Surrogate-model predictions for materials that may not exist (not simulated directly).

When PuO₂(SO₄) in P1̄, #2 is calculated with ML-r²SCAN+rVV10, the hole effective mass is 8 m0. When VP on GaAs(001) is calculated with ML-DFT-r2SCAN, the interface energy E_int is 1.5 J/m2.